Note: every value here is a machine-learned estimate of the named method's result; none was calculated or measured. Some random noise has been added.

According to ML-r2SCAN, the dopant segregation energy for one Hf atom in an interstitial position where Mo3Si meets SiGe(110) (remark: an idealized interface) equals about -2.7 eV.
The table lists the ML-r2SCAN segregation energy per dopant atom for interstitial Cu at the interface of Si(001) with an overlayer of PtIn2 (remark: an idealized interface) as -1.17 eV.
For the segregation energy per dopant atom for the HfGe (FeB type)/Ge(110) heterointerface hosting a single Nb interstitial (remark: an idealized interface), the ML-r2SCAN value is -3.1 eV.
ML-r2SCAN puts the segregation energy per atom (most stable interface position minus a position inside the semiconductor) for MoAl5 (relaxed from COD 1522874) on Si(111) with one vanadium atom in an interstitial position at the interface (remark: an idealized interface) at -2.1 eV.
Evaluating the segregation energy (dopant energy at the best interface site minus that inside the semiconductor) for a single Bi atom replacing Si at the junction of Pt3Ga and Si(001) (remark: an idealized interface) with ML-r2SCAN gives -0.8 eV.
Method: ML-r2SCAN; property: segregation energy per atom (most stable interface position minus a position inside the semiconductor); structure: the Co interstitial at the Ge(111) face beneath a layer of Ir2Si (remark: an idealized interface); value: -2.0 eV.
Next is the B_Si substitutional defect at the Ti2Cu3 (relaxed from COD 1525232)/Si(001) interface (remark: an idealized interface), where ML-r2SCAN puts the segregation energy at -2.3 eV.
The ML-r2SCAN number for the minimum segregation energy (interface minus semiconductor interior, at the most favourable site) of a single Al interstitial at the interface of SiGe(001) with an overlayer of LaPd3 (remark: an idealized interface) is -3.8 eV.
We report the ML-r2SCAN minimum segregation energy (interface minus semiconductor interior, at the most favourable site) for a single Zr interstitial at an interface site in the amorphous Tb2O3/Si(001) stack (remark: an idealized interface; a learned potential made the glass) as -2.8 eV.
For B on the Si sublattice at the buried interface of amorphous Ga2O3-covered Si3Ge(001) (remark: an idealized interface; a learned potential made the glass), the energy of segregation (dopant at the optimal interface site minus dopant in the semiconductor) at the ML-r2SCAN level of theory is -0.37 eV.
At the ML-r2SCAN level, the minimum segregation energy (interface minus semiconductor interior, at the most favourable site) for Hf at an interstitial site at the interface between VSi2 (CrSi2 type) and Si(110) (remark: an idealized interface) is -3.10 eV.
Property: minimum segregation energy (interface minus semiconductor interior, at the most favourable site); system: a single In atom replacing Si at the interface between IrSi (MnP type) and SiGe(110) (remark: an idealized interface); ML-r2SCAN value: -0.52 eV.
Here the interfacial segregation energy for interstitial Li at the Ag/Ge(001) interface (remark: an idealized interface) is given by ML-r2SCAN as about -0.7 eV.
Entry for interstitial Li at the Si(110) face beneath a layer of PdGa (remark: an idealized interface): ML-r2SCAN energy of segregation (dopant at the optimal interface site minus dopant in the semiconductor) = -1.1 eV.
